Approximate values from a learned model for possibly hypothetical materials (not calculations)

formula; space group; system; theory; remark; result
K in contact with AlGaN2 (0001); -; -; ML-r2SCAN with HSE06 band edges; this method failed a lab check; Schottky barrier Φ_n 0.52 eV
LaBeInMoS3O4; P-42m; -; ML-HSE; -; estimated band gap 1.73 eV
Sc5Sn3 in contact with InAlAs2 (001); -; -; ML-r²SCAN; -; γ_int -0.59 J m⁻²
KBr (100) on a MnO (100) substrate; -; -; ML-r2SCAN+rVV10 with HSE06 band edges; -; valence-band offset (KBr minus MnO) -2.12 eV
CaMg6Ga6Si4Sb2O29; P21; -; ML-r²SCAN; -; valence-band hole effective mass 12.6 mₑ
HoScSe3; Pnma; -; ML-r²SCAN; -; bulk elastic modulus 69 GPa
AlSn5Ge10O32; Fmmm; -; ML-r²SCAN; without LO-TO splitting; ω_max(Γ) 836 cm-1
amorphous Ga11Ge7S82; -; -; ML-r2SCAN+D3; a learned potential made the glass; estimated E_g (without band tails) 1.89 eV
β-Al0.25In0.25Ga1.5O3/β-In0.5Al1.5O3 on β-Al1.25In0.25Ga0.5O3(010); -; -; an ML model of a dielectric-dependent hybrid+SOC; this method failed a lab check; conduction-band offset (β-Al1.5In0.5O3 minus β-Al0.25In0.25Ga1.5O3) 0.83 eV
AlSbTe3; Pnma; Te on the Sb site, optimal growth conditions for forming the defect; ML-r2SCAN+rVV10 with HSE06 band edges; further charges may be stable; energy of defect formation with the Fermi level at the gap centre 0.78 eV
Cd4TeSe3S; I41/acd; Cd vacancy; ML-HSE; further charges may be stable; charge-state transition level (0/−) referenced to the VBM 0.53 eV
AlSb0.6875As0.3125/In0.5Al0.5As0.625Sb0.375 on InAs(001); -; -; ML-HSE06+SOC; this method failed a lab check; valence-band offset (AlAs0.3125Sb0.6875 minus In0.5Al0.5As0.625Sb0.375) 0.00 eV